Estimates for ideal, clean interfaces

ML-r²SCAN+rVV10 predicts that a PbTi₃O₇(100) [P2₁/m]/BaF₂(111) [Fm-3m] stack has an interfacial work of separation of 0.54 J/m2. ML-r²SCAN+rVV10 predicts that Pnma Nb2C(100) on I4/mcm Cr5B3(101) has an interfacial work of separation of 4.9 J/m2. ML-r²SCAN+rVV10 gives a CaTiO₃(100) [Pnma]/LaGaO₃(100) [Pnma] stack an interfacial work of separation of 2.83 J/m2. ML-r²SCAN+rVV10 predicts that a RuAl(100) [Pm-3m]/CoGa₃(100) [P4₂/mnm] stack has an interfacial work of separation of 4.59 J/m2. ML-r²SCAN+rVV10 predicts that an Ag(110) [Fm-3m]/HoRh(111) [Pm-3m] stack has an interfacial work of separation of 2.6 J/m2. ML-r²SCAN+rVV10 gives a Co(100) [Fm-3m]/CoPt(001) [P4/mmm] stack an interfacial work of separation of 4.72 J/m2. ML-r²SCAN+rVV10 predicts that a MgPd(110) [Pm-3m]/Pd₄Se(001) [P-42₁c] stack has an interfacial work of separation of 3.06 J/m2. ML-r²SCAN+rVV10 gives a CdSnP₂(101) [I-42d]/BaZnOS(110) [Cmcm] stack an interfacial work of separation of 0.99 J/m2. ML-r²SCAN+rVV10 predicts that P6422 TaSi2(10-11) on R3m Sb2TeSe2(0001) (remark: this method failed a lab check: work of separation) has an interfacial work of separation of 1.15 J/m2. ML-r²SCAN+rVV10 gives P63/mmc Ru(10-10) on Pm-3m Cu3Au(100) an interfacial work of separation of 4.1 J/m2. ML-r²SCAN+rVV10 gives a Fe(110) [Im-3m]/YCuS₂(100) [Pnma] stack (remark: this method failed a lab check: work of separation) an interfacial work of separation of 1.7 J/m2. ML-r²SCAN+rVV10 gives NiAl(110) deposited on CaWO₄(001) (remark: this method failed a lab check: a work of adhesion's change between two substrates) an interfacial work of separation of 0.48 J/m2. ML-r²SCAN+rVV10 predicts that a Pt(100) [Fm-3m]/LiC(101) [Immm] stack (remark: this method failed a lab check: work of separation) has an interfacial work of separation of 1.88 J/m2. ML-r²SCAN+rVV10 predicts that a HoHg(110) [Pm-3m]/NbSe₂(0001) [P6₃/mmc] stack has an interfacial work of separation of 1.96 J/m2. ML-r²SCAN+rVV10 gives Pm-3m YAg(110) on Pm-3m LaCd(100) an interfacial work of separation of 1.74 J/m2. ML-r²SCAN+rVV10 predicts that a NiSi(011) [Pnma]/ZrH₂(101) [I4/mmm] stack has an interfacial work of separation of 2.44 J/m2. ML-r²SCAN+rVV10 predicts that a Zr₅Al₃C(0001) [P6₃/mcm]/Sb₂Te₃(0001) [R-3m] stack (remark: this method failed a lab check: work of separation) has an interfacial work of separation of 2.05 J/m2. ML-r²SCAN+rVV10 gives a NbSe₂(0001) [P6₃/mmc]/Ba₂NF(0001) [R-3m] stack (remark: this method failed a lab check: work of separation) an interfacial work of separation of 0.67 J/m2. ML-r²SCAN+rVV10 predicts that a CrO₂(101) [P4₂/mnm]/Tm(10-10) [P6₃/mmc] stack has an interfacial work of separation of 5.05 J/m2. ML-r²SCAN+rVV10 gives a CuS₂(100) [Pa-3]/PdAs₂(100) [Pa-3] stack an interfacial work of separation of 1.19 J/m2. ML-r²SCAN+rVV10 predicts that RuAl(110) on Sn-ended Zr2SnC(0001) (211 MAX structure) (remark: this method has passed no lab check, and failed one on pairs that react) has an interfacial work of separation of 3.29 J/m2. ML-r²SCAN+rVV10 predicts that a Ni₃Sn₄(100) [C2/m]/TaN(10-10) [P-62m] stack has an interfacial work of separation of 3.86 J/m2. ML-r²SCAN+rVV10 gives a TiW(111) [Fd-3m] [bcc (111)]/CaSnF₆(01-12) [R-3] stack (remark: this method failed a lab check: work of separation) an interfacial work of separation of 3.66 J/m2. ML-r²SCAN+rVV10 gives a V(111) [Im-3m]/LuRh₂(110) [Fd-3m] stack an interfacial work of separation of 5.24 J/m2. ML-r²SCAN+rVV10 predicts that an Ir₂Si(100) [Pnma]/TaON(111) [P2₁/c] stack (remark: this method failed a lab check: work of separation) has an interfacial work of separation of 2.01 J/m2. ML-r²SCAN+rVV10 predicts that a CoSi₂(110) [Fm-3m]/CsBr(110) [Pm-3m] stack (remark: this method failed a lab check: work of separation) has an interfacial work of separation of 0.45 J/m2. ML-r²SCAN+rVV10 gives Im-3m Na(100) on P-3m1 CaZn2As2(0001) (remark: this method failed a lab check: work of separation) an interfacial work of separation of 0.7 J/m2. ML-r²SCAN+rVV10 gives a Nb₅Te₄(110) [I4/m]/TaN(10-10) [P-6m2] stack an interfacial work of separation of 0.79 J/m2. ML-r²SCAN+rVV10 predicts that a NiMnSb(110) [F-43m]/Al₂O₃(0001) [R-3c] stack (remark: this method failed a lab check: work of separation) has an interfacial work of separation of 1.3 J/m2. ML-r²SCAN+rVV10 gives a TbTe(100) [Fm-3m]/PbBr₂(100) [Pnma] stack (remark: this method failed a lab check: work of separation) an interfacial work of separation of 0.74 J/m2. ML-r²SCAN+rVV10 predicts that P-43m Cu3VS4(110) on Fm-3m Mg2Si(110) has an interfacial work of separation of 1.13 J/m2. ML-r²SCAN+rVV10 predicts that Pm-3m ScF3(110) on R-3m Ba3As2O8(01-12) has an interfacial work of separation of 1.18 J/m2.